Estimated by a model fitted to DFT

{"formula": "beryllium oxide (0001)A grown on barium aluminate (0001)", "xc": "estimated r²SCAN+rVV10", "work of separation [J/m²]": 3.3}
{"formula": "lanthanum(111)/N-terminated tungsten carbide-type tantalum nitride (10−12) stack", "xc": "estimated r²SCAN+rVV10", "remark": "this method has passed no lab check, and failed one on pairs that react", "work of separation [J/m²]": 3.3}
{"formula": "LaMg2(100) grown on trinickel diselenide (10-11)", "xc": "estimated r²SCAN+rVV10", "work of separation [J/m²]": 2.5}
{"formula": "R-3c Ga2O3(0001) on P-3m1 SnSe2(0001)", "xc": "estimated r²SCAN+rVV10", "work of separation [J/m²]": 0.4}
{"formula": "tantalum hemicarbide (0001) grown on RbSmS2(0001)", "xc": "estimated r²SCAN+rVV10", "remark": "this method failed a lab check: work of separation", "work of separation [J/m²]": 0.4}
{"formula": "nickel germanide (001) grown on Gd2BiO2(101)", "xc": "estimated r²SCAN+rVV10", "work of separation [J/m²]": 1.1}
{"formula": "dimolybdenum nitride (001) grown on BaCu2Se2(100)", "xc": "estimated r²SCAN+rVV10", "remark": "this method failed a lab check: work of separation", "work of separation [J/m²]": 2.1}
{"formula": "tantalum dioxide (110) grown on HfSiS(001)", "xc": "estimated r²SCAN+rVV10", "work of separation [J/m²]": 0.7}
{"formula": "TiTc(100) grown on cobalt disilicide (110)", "xc": "estimated r²SCAN+rVV10", "work of separation [J/m²]": 4.7}
{"formula": "iridium(001)/yttrium monosilicide (010) stack", "xc": "estimated r²SCAN+rVV10", "remark": "this method has passed no lab check, and failed one on pairs that react", "work of separation [J/m²]": 4}
{"formula": "I4/mmm TiGa3(001) on I-42m Cu2HgGeS4(001)", "xc": "estimated r²SCAN+rVV10", "remark": "this method failed a lab check: work of separation", "work of separation [J/m²]": 1.9}
{"formula": "Pm-3m NbRh3(111) on P3121 AlPO4(10-10)", "xc": "estimated r²SCAN+rVV10", "remark": "this method failed a lab check: work of separation", "work of separation [J/m²]": 1}
{"formula": "platinum(100) grown on thallium bromide (110)", "xc": "estimated r²SCAN+rVV10", "remark": "this method failed a lab check: work of separation", "work of separation [J/m²]": 1.3}
{"formula": "R-3 ZnSnF6(01-12) on P-31m CaSb2O6(10-12)", "xc": "estimated r²SCAN+rVV10", "work of separation [J/m²]": 1.1}
{"formula": "bismuth oxychloride (001) grown on thallium bromide (110)", "xc": "estimated r²SCAN+rVV10", "work of separation [J/m²]": 0.3}
{"formula": "Ti3O(10-10) grown on Ta2Ni(101)", "xc": "estimated r²SCAN+rVV10", "work of separation [J/m²]": 4.1}
{"formula": "nickel monosilicide (001) grown on cobalt distannide (101)", "xc": "estimated r²SCAN+rVV10", "work of separation [J/m²]": 2}
{"formula": "dicobalt silicide (001) grown on tungsten mononitride (0001)", "xc": "estimated r²SCAN+rVV10", "work of separation [J/m²]": 5.9}
{"formula": "dicobalt silicide (101) grown on fcc cobalt(110)", "xc": "estimated r²SCAN+rVV10", "work of separation [J/m²]": 4.5}
{"formula": "nickel monoaluminide (111) grown on ZrRu(111)", "xc": "estimated r²SCAN+rVV10", "work of separation [J/m²]": 4.1}
{"formula": "SrHg(111) grown on SrGa4O7(100)", "xc": "estimated r²SCAN+rVV10", "remark": "this method failed a lab check: work of separation", "work of separation [J/m²]": 2.9}
{"formula": "PdCoO2(01-15) grown on manganese arsenide (10-10)", "xc": "estimated r²SCAN+rVV10", "work of separation [J/m²]": 1.9}
{"formula": "thallium chloride (110) grown on boron arsenate (100)", "xc": "estimated r²SCAN+rVV10", "work of separation [J/m²]": 0.2}
{"formula": "silver zinc tin sulfide (001) grown on zinc aluminum selenide (001)", "xc": "estimated r²SCAN+rVV10", "work of separation [J/m²]": 1}